Calculated results with some random noise added

diamond cubic Si in Fd-3m, B on Si's site next to Ga on Si's site
functional: approximate HSE06
binding energy (positive if they attract) (B_Si(-1) + Ga_Si(-1) + 2 h⁺ → B_Si–Ga_Si(0)): 0.25 eV

α-germanium, nearest-neighbor C_Ge–In_Ge pair
functional: approximate HSE06
binding energy (positive if they attract) (C_Ge(0) + In_Ge(-1) → C_Ge–In_Ge(-1)): 0.27 eV

monoclinic zirconium oxide in P2_1/c, monoclinic, nearest-neighbor Al_Zr–Hf_Zr pair
functional: approximate HSE06
binding energy (positive if they attract) (between neutral defects): -0.35 eV

monoclinic hafnium dioxide in P2_1/c, monoclinic, nearest-neighbor Al_Hf–F_i pair
functional: approximate HSE06
remark: Al_Hf–F_i(0) can rearrange into a lower defect; Al_Hf–F_i can rearrange into a lower defect; the host may rearrange around F_i(0); F_i can rearrange into a lower defect
binding energy (positive if they attract) (Al_Hf(0) + F_i(0) → Al_Hf–F_i(0)): 2.04 eV

α-quartz silicon dioxide, nearest-neighbor F_O–H_i pair
functional: approximate HSE06
binding energy (positive if they attract) (F_O(+1) + H_i(+1) → F_O–H_i(+2)): -0.36 eV

anatase TiO2 in I41/amd, Al on Ti's site next to N on O's site
functional: approximate HSE06
binding energy (positive if they attract) (Al_Ti(-1) + N_O(+5) → Al_Ti–N_O(+4)): 0.6 eV

2H-WSe2 in P63/mmc, Re on W's site next to a vacancy of Se
functional: approximate HSE06
remark: the donor level of Re_W is probably too deep
binding energy (positive if they attract) (between neutral defects): 1.33 eV

α-gallium(III) nitride, nearest-neighbor Ca_Ga–Sc_Ga pair
functional: approximate HSE06
binding energy (positive if they attract) (between neutral defects): -0.5 eV

bixbyite indium sesquioxide, nearest-neighbor N_O–H_i pair
functional: approximate HSE06
binding energy (positive if they attract) (N_O(+2) + H_i(+1) → N_O–H_i(+3)): -0.08 eV

wurtzite ZnO in P63mc, Al on Zn's site next to a vacancy of Zn
functional: approximate HSE06
binding energy (positive if they attract) (Al_Zn(+1) + v_Zn(-2) → Al_Zn–v_Zn(-1)): 1.48 eV

hexagonal boron nitride, nearest-neighbor C_B–N_B pair
functional: approximate HSE06
binding energy (positive if they attract) (between neutral defects): 0.33 eV